Estimates, from a fitted model

Columns: ML-estimated energy of formation [eV/atom]; ML-estimated volume per atom [Å³]; ML-estimated thermal conductivity [W/(m K)]; ML-estimated bulk modulus [GPa]; ML-estimated Debye characteristic temperature [K]
BaFe5Si3Ag6Se15, -0.52 23.4 0.60 45.1 190
Hf5Si4, -0.89 17.46 17 154 370
NaGaH2CO5, -1.71 10.15 1.7 48.6 440
TbMn4Al8, -0.33 15.37 13 104 490
La2Ti2S7, -1.94 21.3 0.69 70 320
H8O8S, -1.14 9.37 1.2 17.5 320
Ir5C, 0.03 12.95 42 357 380
Pd2Mn, -0.35 14.94 46 142 310
LiBr0.24Cl0.76, -2.05 18.28 1.9 31.9 350
CsBa3GeReO9, -2.52 17.34 1.0 63 250
SrMgC2O6, -2.43 11.31 3.1 83 490
Gd4Bi3, -0.97 30.0 1.4 58 180
HO2, -0.11 10.24 3.0 9.7 280
RbCdI3, -1.13 39.9 0.37 14.9 110
BrAu3, -0.01 21.2 15 55 110
BiSF, -1.30 20.1 1.3 47.4 200
Li3InN2, -0.49 10.13 7.9 89 580
Tb2V6Cu4Si4W3, -0.37 15.11 6.3 164 390
Sn3Pb, -0.05 28.6 28 46.9 150
LuSi13, -0.06 19.09 22 92 510
KN3O3, -0.49 14.52 1.7 18.0 240
SrBr3, -1.91 31.5 0.69 22.6 150
As0.02P0.98, -0.02 20.0 17 24.8 300
YCa, -0.03 37.3 32 27.9 230